Surrogate-model predictions

compound & method & remark & work of separation [J m-2] \\
\hline
tetragonal MoO$_{2}$(100) deposited on monoclinic NbSb$_{2}$(10-1) & ML-r²SCAN+rVV10 & - & 0.64 \\
P4/mmm PdHg(101) on P-3m1 MgBr2(0001) & ML-r²SCAN+rVV10 & this method failed a lab check: work of separation & 0.29 \\